Estimates, from a fitted model

For each compound: ML-estimated bulk modulus [gigapascals]; ML-estimated enthalpy of formation from the elements [eV/atom]; ML-estimated mean atomic volume [Å³]; ML-estimated room-temperature thermal conductivity [W/(m K)]; ML-estimated characteristic Debye temperature [K]
Cl3SV: 13 -1.11 24 1.2 190
Sn0.9Ge0.1Se: 34 -0.43 27 0.9 190
Ce3RuO7: 150 -3.12 13.7 2.5 397
calcium zinc oxide (CaZn2O3): 110 -2.27 13.1 6.2 397
Ba2Cr2NiSe2O2: 67 -1.74 19.1 1.7 254
gadolinium calcium iron oxide (Gd2CaFe2O7): 170 -2.91 12.1 3.5 464
Hf-Ti compound HfTi12: 100 -0.03 18.0 16 354
zinc copper oxide (ZnCuO2): 130 -1.27 10.8 6.4 386